Approximate values from a learned model for materials that may not exist

We ran ML-DFT-r2SCAN on Cl1 F5 Mn3 (Cm) (at 300 K) and found that its monoisotopic lattice thermal conductivity is 2.41 W m⁻¹ K⁻¹. When Br10 Ga1 In1 Sn4 (P-42$_{1}$m) is calculated with ML-DFT-r2SCAN, the isotopically pure average lattice thermal conductivity at room temperature (r2SCAN, BTE) is 0.272 W m⁻¹ K⁻¹. When SnGe4Si5 (I-4) (temperature: 300) is calculated with ML-DFT-r2SCAN, the isotopically pure average lattice thermal conductivity at room temperature (r2SCAN, BTE) is 54 W m⁻¹ K⁻¹. When C$_{2}$H$_{10}$CrN$_{2}$O$_{4}$ (P2$_{1}$2$_{1}$2$_{1}$) (at 300 K) is calculated with ML-r²SCAN+U, the monoisotopic lattice thermal conductivity is 1.30 W m⁻¹ K⁻¹. When Ce1 K2 Mo3 O12 (C2/c) is calculated with ML-DFT-r2SCAN, the isotopically pure average lattice thermal conductivity at room temperature (r2SCAN, BTE) is 0.97 W m⁻¹ K⁻¹. When Ba2 Cr1 Fe1 O5 (Pmma) (at 300 K) is calculated with ML-r²SCAN+U, the monoisotopic lattice thermal conductivity is 4.5 W m⁻¹ K⁻¹. When Ga6 P3 Sb4 Tl1 (P-1) is calculated with ML-r²SCAN+rVV10, the isotopically pure average lattice thermal conductivity at room temperature (r2SCAN, BTE) is 4.2 W m⁻¹ K⁻¹. When Ca1 La2 O4 (Pnma) (at 300 K) is calculated with ML-DFT-r2SCAN, the monoisotopic lattice thermal conductivity is 1.76 W m⁻¹ K⁻¹. We ran ML-DFT-r2SCAN on BeMnY4Te8 (Pna21) (at 300 K) and found that its monoisotopic lattice thermal conductivity is 1.01 W m⁻¹ K⁻¹. When Au2HfO5 (Pmn21) is calculated with ML-DFT-r2SCAN, the isotopically pure average lattice thermal conductivity at room temperature (r2SCAN, BTE) is 11.2 W m⁻¹ K⁻¹. When MnHgCd2Se4 (I-42m) is calculated with ML-DFT-r2SCAN, the isotopically pure average lattice thermal conductivity at room temperature (r2SCAN, BTE) is 1.50 W m⁻¹ K⁻¹. We ran ML-r²SCAN+rVV10 on ZnAsS3 (P21/c) (at 300 K) and found that its monoisotopic lattice thermal conductivity is 1.20 W m⁻¹ K⁻¹. We ran ML-DFT-r2SCAN on Sr6CdSn(BO3)6 (R-3) (at 300 K) and found that its monoisotopic lattice thermal conductivity is 1.73 W m⁻¹ K⁻¹. When Rb2Mg3SiP4 (R3) is calculated with ML-DFT-r2SCAN, the isotopically pure average lattice thermal conductivity at room temperature (r2SCAN, BTE) is 2.24 W m⁻¹ K⁻¹. When Au4 S3 (I4$_{1}$/amd) (at 300 K) is calculated with ML-DFT-r2SCAN, the monoisotopic lattice thermal conductivity is 4.4 W m⁻¹ K⁻¹. We ran ML-DFT-r2SCAN on S5 Sn1 Tb2 (Pbam) (at 300 K) and found that its monoisotopic lattice thermal conductivity is 3.8 W m⁻¹ K⁻¹. When Ag1 Al5 S8 (F-43m) is calculated with ML-r²SCAN+rVV10, the isotopically pure average lattice thermal conductivity at room temperature (r2SCAN, BTE) is 3.5 W m⁻¹ K⁻¹. When Mg6NiCdO8 (R3m) (at 300 K) is calculated with ML-r²SCAN+U, the monoisotopic lattice thermal conductivity is 14.8 W m⁻¹ K⁻¹. We ran ML-r²SCAN+U on F1 Hg1 Se1 (Imma) (at 300 K) and found that its monoisotopic lattice thermal conductivity is 0.95 W m⁻¹ K⁻¹. When O13 Pb4 Sb1 Sn2 Ta1 (C2) (temperature: 300) is calculated with ML-DFT-r2SCAN, the isotopically pure average lattice thermal conductivity at room temperature (r2SCAN, BTE) is 0.98 W m⁻¹ K⁻¹. We ran ML-DFT-r2SCAN on P2 Pd2 S7 (C2/c) (at 300 K) and found that its monoisotopic lattice thermal conductivity is 4.5 W m⁻¹ K⁻¹. When vanadinite (Pb$_{5}$V$_{3}$O$_{12}$Cl) is calculated with ML-DFT-r2SCAN, the isotopically pure average lattice thermal conductivity at room temperature (r2SCAN, BTE) is 0.76 W m⁻¹ K⁻¹. We ran ML-DFT-r2SCAN on Al3 Rh1 S6 (P-1) (temperature: 300) and found that its isotopically pure average lattice thermal conductivity at room temperature (r2SCAN, BTE) is 9.1 W m⁻¹ K⁻¹. We ran ML-r²SCAN+U on Cr1 Ge3 O19 Os1 Ti6 (P-3) (at 300 K) and found that its monoisotopic lattice thermal conductivity is 8.1 W m⁻¹ K⁻¹. When K1 O8 W2 Y1 (P2/c) (at 300 K) is calculated with ML-DFT-r2SCAN, the monoisotopic lattice thermal conductivity is 1.83 W m⁻¹ K⁻¹. When Ge1 La2 Mn1 O6 (Pm) (temperature: 300) is calculated with ML-DFT-r2SCAN, the isotopically pure average lattice thermal conductivity at room temperature (r2SCAN, BTE) is 3.3 W m⁻¹ K⁻¹. When La2 Mg1 S14 Sn2 Y4 (P-1) (temperature: 300) is calculated with ML-DFT-r2SCAN, the isotopically pure average lattice thermal conductivity at room temperature (r2SCAN, BTE) is 1.32 W m⁻¹ K⁻¹. We ran ML-DFT-r2SCAN on Mg3 S2 Se1 (R-3c) and found that its isotopically pure average lattice thermal conductivity at room temperature (r2SCAN, BTE) is 5.3 W m⁻¹ K⁻¹. We ran ML-r²SCAN+U on Cu1 Fe4 O8 Zn1 (Imma) (at 300 K) and found that its monoisotopic lattice thermal conductivity is 16.0 W m⁻¹ K⁻¹. We ran ML-r²SCAN+rVV10 on Al2 Sb2 Se3 Te3 (I4/mmm) and found that its isotopically pure average lattice thermal conductivity at room temperature (r2SCAN, BTE) is 1.92 W m⁻¹ K⁻¹. We ran ML-DFT-r2SCAN on C3 Fr1 In5 S10 (P-1) and found that its isotopically pure average lattice thermal conductivity at room temperature (r2SCAN, BTE) is 0.45 W m⁻¹ K⁻¹. When strontium trisulfide (P-42$_{1}$m) is calculated with ML-DFT-r2SCAN, the isotopically pure average lattice thermal conductivity at room temperature (r2SCAN, BTE) is 1.47 W m⁻¹ K⁻¹.